Values estimated by a neural network for known or invented materials

Compound; Functional; Remark; Result
glassy Al–Si–Ti–O (18.6 at.% Al, 16 at.% Si, 1.8 at.% Ti and 63.6 at.% O); ML-r2SCAN meta-GGA; a learned potential made the glass; estimated bandgap with tail states 3.31 eV
glassy Si–Sc–Mg–O–N (29.6 at.% Si, 5.4 at.% Sc, 3.5 at.% Mg, 43.1 at.% O and 18.5 at.% N); ML-HSE06 hybrid DFT; a learned potential made the glass; estimated bandgap with tail states 4.35 eV
glassy Si–Sc–O (31.4 at.% Si, 2.4 at.% Sc and 66.3 at.% O); ML-r2SCAN meta-GGA; a learned potential made the glass; estimated bandgap with tail states 4.99 eV
glassy GaSbSe (atomic ratio Ga:Sb:Se = 17:7:76); ML-HSE06 hybrid DFT; a learned potential made the glass; estimated bandgap without tail states 1.69 eV
amorphous Al50Si37Ta13 oxide; ML-r2SCAN meta-GGA; a learned potential made the glass; estimated bandgap with tail states 3.97 eV
glassy GaSiAsTe (atomic ratio Ga:Si:As:Te = 12:9:29:50); ML-HSE06 hybrid DFT; a learned potential made the glass; estimated bandgap without tail states 1.52 eV
glassy MgGeSbSe (atomic ratio Mg:Ge:Sb:Se = 17:10:4:69); ML-r2SCAN+D3; a learned potential made the glass; estimated bandgap without tail states 1.76 eV
glassy Si–Mg–O–N (32.8 at.% Si, 3.2 at.% Mg, 54.4 at.% O and 9.6 at.% N); ML-HSE06 hybrid DFT; a learned potential made the glass; estimated bandgap with tail states 4.97 eV
glassy Si–Ta–Mg–O (28.6 at.% Si, 2.7 at.% Ta, 2.4 at.% Mg and 66.3 at.% O); ML-r2SCAN meta-GGA; a learned potential made the glass; estimated bandgap with tail states 4.07 eV
amorphous Ga73Ti15Sr12 oxide; ML-HSE06 hybrid DFT; a learned potential made the glass; estimated bandgap with tail states 4.40 eV
glassy Ba–Si–Al–O–N (22.6 at.% Ba, 16.5 at.% Si, 4.3 at.% Al, 45.2 at.% O and 11.3 at.% N); ML-r2SCAN meta-GGA; a learned potential made the glass; estimated bandgap with tail states 2.81 eV
amorphous S74La26 oxide; ML-r2SCAN meta-GGA; a learned potential made the glass; estimated bandgap with tail states 4.13 eV
amorphous Si96Mg4 oxide; ML-HSE06 hybrid DFT; a learned potential made the glass; estimated bandgap with tail states 6.13 eV
glassy Si–Sr–O–N (29.3 at.% Si, 11.4 at.% Sr, 38 at.% O and 21.4 at.% N); ML-r2SCAN meta-GGA; a learned potential made the glass; estimated bandgap with tail states 3.33 eV
glassy AsSbSeS (atomic ratio As:Sb:Se:S = 20:4:46:30); ML-HSE06 hybrid DFT; a learned potential made the glass; estimated bandgap without tail states 2.23 eV
amorphous Ge30Sb10Si5Se30S25; ML-r2SCAN+D3; a learned potential made the glass; estimated bandgap without tail states 1.67 eV
amorphous Ga28Se72; ML-r2SCAN+D3; a learned potential made the glass; estimated bandgap without tail states 1.42 eV
amorphous Se72Sr20Y8 oxide; ML-r2SCAN meta-GGA; a learned potential made the glass; estimated bandgap with tail states 3.23 eV
amorphous Al50La28Sb15Y7 oxide; ML-HSE06 hybrid DFT; a learned potential made the glass; estimated bandgap with tail states 4.87 eV
glassy Al–Si–Ta–O (16.3 at.% Al, 15.6 at.% Si, 3.5 at.% Ta and 64.5 at.% O); ML-HSE06 hybrid DFT; a learned potential made the glass; estimated bandgap with tail states 5.26 eV
glassy AsSbSe (atomic ratio As:Sb:Se = 8:12:80); ML-r2SCAN+D3; a learned potential made the glass; estimated bandgap without tail states 1.30 eV
amorphous Si47Al47Y6 oxynitride with 24% N; ML-r2SCAN meta-GGA; a learned potential made the glass; estimated bandgap with tail states 3.58 eV
glassy Si–Mg–O–N (31.4 at.% Si, 7.8 at.% Mg, 41.4 at.% O and 19.5 at.% N); ML-r2SCAN meta-GGA; a learned potential made the glass; estimated bandgap with tail states 3.54 eV
amorphous As23Si17Te60; ML-r2SCAN+D3; a learned potential made the glass; estimated bandgap without tail states 1.16 eV
glassy GaGeAsS (atomic ratio Ga:Ge:As:S = 10:18:17:55); ML-HSE06 hybrid DFT; a learned potential made the glass; estimated bandgap without tail states 2.50 eV
glassy La–Si–Ti–O (18.2 at.% La, 14.5 at.% Si, 3.6 at.% Ti and 63.6 at.% O); ML-r2SCAN meta-GGA; a learned potential made the glass; estimated bandgap with tail states 3.80 eV
amorphous Bi9Ga5As86; ML-HSE06 hybrid DFT; a learned potential made the glass; estimated bandgap without tail states 1.65 eV
glassy Al–Si–Y–O–N (17.3 at.% Al, 13.4 at.% Si, 7.7 at.% Y, 56 at.% O and 5.5 at.% N); ML-r2SCAN meta-GGA; a learned potential made the glass; estimated bandgap with tail states 3.89 eV
glassy Sr–Si–O–N (22.9 at.% Sr, 20.3 at.% Si, 43.1 at.% O and 13.6 at.% N); ML-HSE06 hybrid DFT; a learned potential made the glass; estimated bandgap with tail states 3.82 eV
glassy Si–Al–La–O–N (17.1 at.% Si, 12.6 at.% Al, 7.4 at.% La, 59.7 at.% O and 3.1 at.% N); ML-HSE06 hybrid DFT; a learned potential made the glass; estimated bandgap with tail states 5.03 eV
glassy GeAsSeS (atomic ratio Ge:As:Se:S = 6:13:59:22); ML-r2SCAN+D3; a learned potential made the glass; estimated bandgap without tail states 1.80 eV
glassy SiAsSbTe (atomic ratio Si:As:Sb:Te = 23:26:9:42); ML-HSE06 hybrid DFT; a learned potential made the glass; estimated bandgap without tail states 1.59 eV